Compound & Method & Remark & Result \\
\hline
non-crystalline tantalum aluminum hafnium oxide (Ta0.59Al0.31Hf0.1O2.14) & ML-r²SCAN with HSE06's shift & a learned potential made the glass; this method failed a lab check & predicted Tauc gap 4.83 eV \\
In0.875Ga0.125As0.125P0.875–AlGaAs (Al fraction 0.6875) heterointerface, strained to Ge (110) & ML-HSE06 + spin-orbit coupling & this method failed a lab check & VBO (first layer − the second layer) 0.19 eV \\